Compound, Symmetry, Method, Remark, Estimated VBM–CBM gap [eV]
Bi2NOF11, "P-31m, no. 162", ML-HSE06, -, 3.85
K4PbPu3O12, "Im-3m, no. 229", ML-DD-r2SCANH with spin-orbit coupling, -, 2.10
RhSn2SbO8, "Cmmm, no. 65", ML-HSE06, -, 2.01
Li8Mg4MnGaN8, "P4/mbm, no. 127", ML-HSE06, -, 1.53
CoGa5(AlO3)6, "P-3, no. 147", ML-HSE06, -, 4.81
P2H8Cl5Hg2N, P21/c, ML-HSE06, -, 3.72
Nb6V2As4O27, "Cm, no. 8", ML-HSE06, -, 2.43
NdNiSb, "F-43m, no. 216", ML-HSE06, 4f levels left out, 0.58